Surrogate-model predictions

formula & theory & remark & work of separation [J/m²] \\
\hline
YCu5(0001)/sodium phosphide (0001) interface & estimated r2SCAN+rVV10 & this method failed a lab check: work of separation & 1.36 \\
thallium(0001) on top of zinc oxide (11−20) & estimated r2SCAN+rVV10 & this method failed a lab check: a work of adhesion's change between two substrates & 0.7 \\
cobalt aluminide (110) on top of Ta-ended tungsten carbide-type tantalum nitride (10−12) & estimated r2SCAN+rVV10 & this method has passed no lab check, and failed one on pairs that react & 3.72 \\
indium monotelluride (111)/molybdenum phosphide (10-11) interface & estimated r2SCAN+rVV10 & - & 1.9 \\
chromium dioxide (110)/Mo2GaC(10-12) interface & estimated r2SCAN+rVV10 & - & 2.42 \\
nickel(001) on top of nickel monosilicide (011) & estimated r2SCAN+rVV10 & this method has passed no lab check, and failed one on pairs that react & 4.07 \\
iron(110) on top of calcium molybdate (001) & estimated r2SCAN+rVV10 & this method failed a lab check: a work of adhesion's change between two substrates & 1.48 \\
terbium arsenide (100)/arsenic triselenide (010) interface & estimated r2SCAN+rVV10 & this method failed a lab check: work of separation & 0.47 \\
I-4 Ni3P(110) on Pm-3m SrZrO3(100) & estimated r2SCAN+rVV10 & this method failed a lab check: work of separation & 1.51 \\
K(110) on TaB(101) (CrB structure) & estimated r2SCAN+rVV10 & this method has passed no lab check, and failed one on pairs that react & 1.04 \\
barium(110) on top of Si-ended lanthanum oxyorthosilicate (010) & estimated r2SCAN+rVV10 & this method failed a lab check: a work of adhesion's change between two substrates & 0.88 \\
I41/amd Sn(101) on R-3m Sb(01-15) & estimated r2SCAN+rVV10 & - & 0.82 \\
MgAg(110)/hafnium(10-10) interface & estimated r2SCAN+rVV10 & - & 2.5 \\
Fm-3m HfN(100) on Pm-3m RbCaF3(100) & estimated r2SCAN+rVV10 & this method failed a lab check: work of separation & 1.49 \\
tantalum hemicarbide (10-10)/Ti5Te4(110) interface & estimated r2SCAN+rVV10 & - & 2.14 \\
MgPd(111)/thorium mononitride (111) interface & estimated r2SCAN+rVV10 & - & 3.13 \\
bcc tungsten(110)/Cu2SnTe3(010) interface & estimated r2SCAN+rVV10 & - & 2.16 \\
barium cerate (001)/YNiSb(110) interface & estimated r2SCAN+rVV10 & - & 2.03 \\
zinc monoarsenide (010)/NaInS2(10-14) interface & estimated r2SCAN+rVV10 & - & 0.61 \\
tungsten diboride (0001)/thallium iodide (010) interface & estimated r2SCAN+rVV10 & this method failed a lab check: work of separation & 1.21 \\
ditungsten boride (001)/Co2FeSi(100) interface & estimated r2SCAN+rVV10 & - & 6.37 \\
P42/mnm IrO2(100) on P-421m BaS3(100) & estimated r2SCAN+rVV10 & this method failed a lab check: work of separation & 1.56 \\
manganese antimonide (10-10)/hexagonal zinc sulfide (10-10) [4H polytype] interface & estimated r2SCAN+rVV10 & this method failed a lab check: work of separation & 0.51 \\
PtIn2(110)/magnesium selenide (100) interface & estimated r2SCAN+rVV10 & this method failed a lab check: work of separation & 0.56 \\